Learned estimates of DFT results for possibly hypothetical materials (not first-principles results).

| crystal | symmetry | case | functional | result |
|---|---|---|---|---|
| Sc3Ni2BiRh4S | P3m1 | (11-22) surface | ML-BEEF-vdW, on RPBE's structures | adsorption energy of H by BEEF-vdW -0.61 eV |
| Gd-Mg-Pd-Rh compound GdMg6Pd2Rh | P4/mmm, tetragonal | (100) facet | an ML model of the study of adsorption in HSE06 (starting from r²SCAN's structures) | adsorption energy of NH3 by HSE06 -0.82 eV |
| scandium niobium phosphide (ScNbP2) | P63/mmc, hexagonal | (10-10) facet | ML-RPBE | adsorption energy of H by RPBE -0.50 eV |
| calcium platinum bismuth oxide (CaPt2Bi2O) | P4/mmm, tetragonal | (001) facet | ML-RPBE | adsorption energy of H by RPBE -0.02 eV |
| gold manganese oxide (AuMnO2) | P63/mmc, hexagonal | (0001) facet | ML-r2SCAN | adsorption energy of O by r2SCAN 2.33 eV |
| La-Co compound LaCo2 | Fd-3m, cubic | (211) facet | ML-RPBE | adsorption energy of OH by RPBE -1.54 eV |
| CeCo5Al2 | I4/mmm | (116) surface | an ML model of the study of adsorption in HSE06+D4 (starting from r²SCAN's structures) | adsorption energy of H by HSE06+D4 -0.99 eV |
| La2CoGaO6 | R-3 | (10-11) surface | an ML model of the study of adsorption in HSE06 (starting from r²SCAN's structures) | adsorption energy of S by HSE06 -0.25 eV |
| Nb6CrAgO16 | Pn-3 | (100) surface | ML-r2SCAN | adsorption energy of OOH by r2SCAN 2.81 eV |
| MgPO(102) | P4/nmm, tetragonal | - | ML-RPBE | adsorption energy of N by RPBE 0.39 eV |
| ZrCoSn | P-62m | (11-21) surface | an ML model of the study of adsorption in HSE06 (starting from r²SCAN's structures) | adsorption energy of O by HSE06 -1.91 eV |
| Zr-Pt-Ga compound Zr4PtGa3 | Pmm2, orthorhombic | (001) facet | ML-RPBE | adsorption energy of CO by RPBE -1.64 eV |
| potassium silver oxide (KAgO) | I4/mmm, tetragonal | (110) facet | an ML model of the study of adsorption in HSE06+D4 (starting from r²SCAN's structures) | adsorption energy of CO by HSE06+D4 -1.01 eV |
| gadolinium tantalum oxide (GdTa3O9) | Pnma, orthorhombic | (101) facet | an ML model of the study of adsorption in HSE06 (starting from r²SCAN's structures) | adsorption energy of H by HSE06 0.59 eV |
| yttrium aluminum silicide (YAlSi) | P63mc, hexagonal | (11-20) facet | ML-RPBE | adsorption energy of CH3 by RPBE 0.36 eV |
| MgNi6Te8 | P1 | (001) surface | ML-r2SCAN | adsorption energy of CO by r2SCAN -0.77 eV |
| K2Ge6Sn3S6 | P-62m | (10-11) surface | ML-r2SCAN | adsorption energy of H by r2SCAN -0.11 eV |
| epsilon-In2S3(0001) | - | - | ML-BEEF-vdW, on RPBE's structures | adsorption energy of CO by BEEF-vdW -0.09 eV |
| RuRh3Sn8 | Pm-3m | (310) surface | ML-RPBE | adsorption energy of Cl by RPBE -0.73 eV |
| yttrium scandium oxide (Y3ScO) | Cmcm, orthorhombic | (110) facet | ML-RPBE | adsorption energy of H by RPBE -0.98 eV |
| Y5Zr16N24 | P-3m1 | (0001) surface | ML-r2SCAN | adsorption energy of H by r2SCAN -0.70 eV |
| titanium nitride (Ti19N20) | Pmmm, orthorhombic | (210) facet | ML-r2SCAN | adsorption energy of H2O by r2SCAN -0.80 eV |
| ThPd3 | R-3m | (0001) surface | ML-r2SCAN | adsorption energy of H by r2SCAN -0.54 eV |
| AgGeTeS | Cm | (31-3) surface | ML-RPBE | adsorption energy of OH by RPBE 0.32 eV |